Machine-learning estimates, not calculations

Task: estimate the estimated HSE06 result for the (C$_{\mathrm{Al}}$–Li$_{\mathrm{Al}}$) defect complex in sapphire (aluminum oxide) (remark: shallow levels aren't counted).
Answer: acceptor ionization energy (0/-) 1.48 eV

Task: estimate the surrogate HSE06 result for the (As$_{\mathrm{N}}$–Ge$_{\mathrm{Al}}$) defect complex in w-aluminum nitride (remark: shallow levels aren't counted).
Answer: trap level E$_t$ − E$_v$ (+/-) 4.53 eV

Task: estimate the ML-estimated HSE06 result for the (N$_{\mathrm{O}}$–Ni$_{\mathrm{Cu}}$) defect complex in cuprite copper(I) oxide (remark: shallow levels aren't counted).
Answer: trap level E$_t$ − E$_v$ (+/0) 0.09 eV

Q: What does ML-predicted HSE06 give for the (F$_{\mathrm{N}}$–Sn$_{\mathrm{Ga}}$) defect complex in wurtzite gallium(III) nitride (remark: shallow levels aren't counted)?
A: The trap level E$_t$ − E$_v$ (3+/+) is 1.44 eV.

Task: estimate the ML-estimated HSE06 result for the (Sr$_{\mathrm{Ga}}$–H$_{\mathrm{i}}$) defect complex in beta-gallium(III) oxide (space group C2/m, No. 12) (remark: shallow levels aren't counted).
Answer: trap level E$_t$ − E$_v$ (+/0) 0.61 eV

Q: What does estimated HSE06 give for the (Mo$_{\mathrm{Zr}}$–H$_{\mathrm{i}}$) defect complex in monoclinic zirconium dioxide (space group P2$_1$/c, No. 14) (remark: shallow levels aren't counted)?
A: The trap level E$_t$ − E$_v$ (-/2-) is 4.74 eV.

Task: estimate the ML-predicted HSE06 result for the (B$_{\mathrm{Si}}$–Be$_{\mathrm{Hf}}$) defect complex in hafnon (hafnium orthosilicate) (remark: shallow levels aren't counted).
Answer: acceptor ionization energy (0/-) 1.41 eV

Q: What does ML-estimated HSE06 give for the (Al$_{\mathrm{Hf}}$–Lu$_{\mathrm{Hf}}$) defect complex in baddeleyite-type hafnia (remark: shallow levels aren't counted)?
A: The trap level E$_t$ − E$_v$ (0/2-) is 1.43 eV.

Q: What does surrogate HSE06 give for the (La$_{\mathrm{B}}$–O$_{\mathrm{N}}$) defect complex in h-boron nitride (space group P6$_3$/mmc, No. 194) (remark: shallow levels aren't counted)?
A: The trap level E$_t$ − E$_v$ (+/0) is 3.66 eV.

Q: What does estimated HSE06 give for the (Br$_{\mathrm{F}}$–Mo$_{\mathrm{Ca}}$) defect complex in calcium fluoride (space group Fm$\bar{3}$m, No. 225) (remark: shallow levels aren't counted)?
A: The trap level E$_t$ − E$_v$ (2+/+) is 4.4 eV.

Q: What does estimated HSE06 give for the (La$_{\mathrm{Mo}}$–O$_{\mathrm{S}}$) defect complex in molybdenite (molybdenum disulphide) (space group P6$_3$/mmc, No. 194) (remark: shallow levels aren't counted)?
A: The trap level E$_t$ − E$_v$ (+/0) is 0.09 eV.

Task: estimate the ML-HSE06 result for the (Li$_{\mathrm{Ge}}$–V$_{\mathrm{Ge}}$) defect complex in rutile germania (remark: shallow levels aren't counted).
Answer: trap level E$_t$ − E$_v$ (4-/5-) 2.71 eV

Task: estimate the surrogate HSE06 result for Be on Si's site next to Sn on Si's site in α-quartz SiO2 (space group P3221) (remark: shallow levels aren't counted).
Answer: acceptor ionization energy (0/-) 2.45 eV

Q: What does surrogate HSE06 give for the (Cr$_{\mathrm{i}}$–Cr$_{\mathrm{i}}$) defect complex in diamond-cubic germanium (space group Fd$\bar{3}$m, No. 227) (remark: shallow levels aren't counted)?
A: The trap level E$_t$ − E$_v$ (+/0) is 0.58 eV.

Task: estimate the ML-predicted HSE06 result for the (Se$_{\mathrm{O}}$–Ti$_{\mathrm{Ce}}$) defect complex in ceria (cerium dioxide) (space group Fm$\bar{3}$m, No. 225) (remark: shallow levels aren't counted).
Answer: trap level E$_t$ − E$_v$ (4+/2+) 1.14 eV

Q: What does estimated HSE06 give for the (Lu$_{\mathrm{Si}}$–Ti$_{\mathrm{Si}}$) defect complex in 4H-silicon carbide (remark: shallow levels aren't counted)?
A: The trap level E$_t$ − E$_v$ (+/0) is 0.15 eV.

Q: What does ML-HSE06 give for the (W$_{\mathrm{Cd}}$–Cl$_{\mathrm{i}}$) defect complex in zincblende cadmium telluride (remark: shallow levels aren't counted)?
A: The acceptor ionization energy (0/-) is 1.26 eV.

Task: estimate the estimated HSE06 result for Mo on Si's site next to Nb on Si's site in ZrSiO4 (space group I41/amd) (remark: shallow levels aren't counted).
Answer: trap level E$_t$ − E$_v$ (-/2-) 5.83 eV

Q: What does ML-HSE06 give for the (Si$_{\mathrm{Hf}}$–C$_{\mathrm{i}}$) defect complex in HZO (space group Pc, No. 7) (ordered alloy) (remark: shallow levels aren't counted)?
A: The trap level E$_t$ − E$_v$ (4+/2+) is 2.91 eV.

Q: What does ML-predicted HSE06 give for interstitial C next to interstitial Ni in C (space group Fd-3m) (remark: shallow levels aren't counted)?
A: The trap level E$_t$ − E$_v$ (+/0) is 1.77 eV.

Task: estimate the ML-HSE06 result for the (Hf$_{\mathrm{Si}}$–Ta$_{\mathrm{Si}}$) defect complex in beta-silicon nitride (remark: shallow levels aren't counted).
Answer: trap level E$_t$ − E$_v$ (2-/3-) 5.6 eV

Task: estimate the estimated HSE06 result for Cu on Y's site next to Y on O's site in cubic Y2O3 (space group Ia-3) (remark: shallow levels aren't counted).
Answer: trap level E$_t$ − E$_v$ (3+/+) 2.56 eV